Within ML-r²SCAN+rVV10 with HSE06 band edges, P63/mmc BN(0001) on Pnma P2O5(100) is found to have a valence-band edge of BN above that of P₂O₅ of 4.7 eV. Within ML-r²SCAN+rVV10 with HSE06 band edges, Pmc21 AlGaN2(100) [wurtzite (11-20)] on Fm-3m Rb2TeCl6(100) is found to have a valence-band edge of AlGaN₂ above that of Rb₂TeCl₆ of 1.1 eV. a Si₂CN₄(100) (Aea2)/MoSe₂(0001) (P6₃/mmc) stack was studied in ML-r²SCAN+rVV10 with HSE06 band edges, where its valence-band edge of Si₂CN₄ above that of MoSe₂ equals -1.9 eV. Within ML-r²SCAN+rVV10 with HSE06 band edges, a BaMg₂Bi₂(10-11) (P-3m1)/SiGe(110) (F-43m) stack is found to have a valence-band edge of BaMg₂Bi₂ above that of SiGe of 0.2 eV. Within ML-r²SCAN+rVV10 with HSE06 band edges, P3121 Se(10-10) on R-3m Ba3Nb2O8(01-12) is found to have a valence-band edge of Se above that of Ba₃Nb₂O₈ of 2.0 eV. a CaMnO₃(010) (Pnma)/Ga₂O₃(100) (C2/m) stack was studied in ML-r²SCAN+rVV10 with HSE06 band edges, where its valence-band edge of CaMnO₃ above that of Ga₂O₃ equals 0.3 eV. an AgLaOS(001) (P4/nmm)/TmN(100) (Fm-3m) stack was studied in ML-r²SCAN+rVV10 with HSE06 band edges (remark: 4f levels left out), where its valence-band edge of AgLaOS above that of TmN equals -0.6 eV. an Ag₄SiO₄(111) (P4₂/n)/Ba₂ZrO₄(001) (I4/mmm) stack was studied in ML-r²SCAN+rVV10 with HSE06 band edges, where its valence-band edge of Ag₄SiO₄ above that of Ba₂ZrO₄ equals 0.3 eV.